Estimates for ideal, clean interfaces

crystal & method & remark & work of separation [J/m²] \\
\hline
I$\bar{4}$ ZnAl$_2$Te$_4$(100) with a P6/mmm YSi$_2$(10$\bar{1}$0) overlayer & ML-predicted r2SCAN+rVV10 & this method failed a lab check: work of separation & 0.2 \\
P4/nmm SmSF(001) with an I$\bar{4}$2d SiO$_2$(001) overlayer & ML-predicted r2SCAN+rVV10 & - & 1.3 \\
Pm$\bar{3}$m K$_3$OI(110) with a Fddd Sc$_2$Se$_3$(001) overlayer & ML-predicted r2SCAN+rVV10 & - & 0.9 \\
P42/mnm GeO2(100) on Cmc21 K2S3(110) & ML-predicted r2SCAN+rVV10 & - & 0.4 \\
C2/m Gd$_3$BiO$_3$(100) with a Fm$\bar{3}$m Pd(100) overlayer & ML-predicted r2SCAN+rVV10 & this method failed a lab check: work of separation & 2.8 \\
P6$_3$mc GaN(10$\bar{1}$0) with a P6$_3$/mmc Nd(0001) overlayer & ML-predicted r2SCAN+rVV10 & this method failed a lab check: work of separation & 2.6 \\
Pnma MoO$_3$(100) with a P6$_3$/mmc Re(10$\bar{1}$1) overlayer & ML-predicted r2SCAN+rVV10 & this method failed a lab check: work of separation & 2.1 \\
P6/mmm AlB$_2$(10$\bar{1}$2) with a P6$_3$/mmc Ti$_3$SiC$_2$(10$\bar{1}$2) overlayer & ML-predicted r2SCAN+rVV10 & - & 3.5 \\
P6$_3$mc CdBr$_2$(0001) with an I4/mmm TiAl$_3$(101) overlayer & ML-predicted r2SCAN+rVV10 & this method failed a lab check: work of separation & 0.4 \\
P$\bar{6}$m2 MoP(10$\bar{1}$1) with a Pnma FeB(210) overlayer & ML-predicted r2SCAN+rVV10 & - & 3.3 \\
C2/m BaBiO$_3$(111) with a P2$_1$/m MoTe$_2$(001) overlayer & ML-predicted r2SCAN+rVV10 & this method failed a lab check: work of separation & 0.5 \\
Im$\bar{3}$m Nb(111) with an I4/mmm NbPd$_3$(112) overlayer & ML-predicted r2SCAN+rVV10 & - & 3.9 \\
Fd$\bar{3}$m LaRh$_2$(111) with a P6$_3$/mmc Ti$_2$InN(0001) overlayer & ML-predicted r2SCAN+rVV10 & - & 3.2 \\
P63/mmc Ho(10-10) on Pm-3m ZrRu(110) & ML-predicted r2SCAN+rVV10 & - & 3.3 \\
P6$_3$/mmc Ru(0001) with a Cmce Ga(111) overlayer & ML-predicted r2SCAN+rVV10 & - & 3.6 \\
P6/mmm YSi$_2$(10$\bar{1}$0) with a P6$_3$/mcm Zr$_5$Si$_3$(10$\bar{1}$0) overlayer & ML-predicted r2SCAN+rVV10 & - & 3.3 \\
P4/mbm Ta$_3$B$_2$(100) with a P6$_2$22 TaGe$_2$(10$\bar{1}$0) overlayer & ML-predicted r2SCAN+rVV10 & - & 4.3 \\
Cmc2$_1$ ZrGeTe$_4$(010) with a Pn$\bar{3}$m SiC$_2$N$_4$(110) overlayer & ML-predicted r2SCAN+rVV10 & - & 0.1 \\
R$\bar{3}$c Ni$_3$C(01$\bar{1}$2) with an Im$\bar{3}$m Na(110) overlayer & ML-predicted r2SCAN+rVV10 & - & 1.7 \\
Ibam Ba$_2$ZnAs$_2$(010) with an I4/mmm Sr$_4$As$_2$O(001) overlayer & ML-predicted r2SCAN+rVV10 & - & 1.1 \\
R-3m Sb(0001) on R-3c Ga2O3(0001) & ML-predicted r2SCAN+rVV10 & this method failed a lab check: work of separation & 0.5 \\
Im-3m Li(110) on P6/mmm SrAg5(0001) & ML-predicted r2SCAN+rVV10 & - & 1.7 \\
Fm$\bar{3}$m ScSb(100) with a Cmcm HfGe$_2$(001) overlayer & ML-predicted r2SCAN+rVV10 & - & 1.2 \\
P$\bar{6}$m2 InSe(0001) with a Pm$\bar{3}$m LiTl(111) overlayer & ML-predicted r2SCAN+rVV10 & this method failed a lab check: work of separation & 0.6 \\
Fd$\bar{3}$m HfMo$_2$(111) with an I4/mmm MoSi$_2$(110) overlayer & ML-predicted r2SCAN+rVV10 & - & 4.9 \\
Cmcm ScGe(111) on P6/mmm ScB2(0001) & ML-predicted r2SCAN+rVV10 & - & 3.6 \\
P2$_1$/m ZrSe$_3$(001) with a P$\bar{3}$m1 Ba$_3$MgNb$_2$O$_9$(01$\bar{1}$1) overlayer & ML-predicted r2SCAN+rVV10 & - & 0.5 \\
Pm$\bar{3}$m FeNi$_3$(111) with a Pm$\bar{3}$m TbZn(111) overlayer & ML-predicted r2SCAN+rVV10 & - & 3.4 \\
B-terminated MgB$_2$(10$\bar{1}$4)/CuPd(110) interface & ML-predicted r2SCAN+rVV10 & this method has passed no lab check, and failed one on pairs that react & 2.9 \\
I-42d CaGeN2(100) on P-3m1 BaMg2P2(10-11) & ML-predicted r2SCAN+rVV10 & - & 1.3 \\
I4/mmm BaO$_2$(001) with a P6$_3$/mmc NiSb(10$\bar{1}$0) overlayer & ML-predicted r2SCAN+rVV10 & this method failed a lab check: work of separation & 0.4 \\
Fd$\bar{3}$m Lu$_2$Ti$_2$O$_7$(100) with a P2$_1$ HfZrO$_4$(001) [ferroelectric hafnia (100)] overlayer & ML-predicted r2SCAN+rVV10 & - & 2.2 \\